Task: estimate the ML-DFT (r2SCAN) result for orthorhombic TiRhAl₄ [No. 51].
Answer: ρλ 21 ×10⁻¹⁶ Ω m²

Q: What does ML-DFT (r2SCAN) give for Tl9AgGa2 [P4/mmm]?
A: The ρλ is 13 ×10⁻¹⁶ Ω m².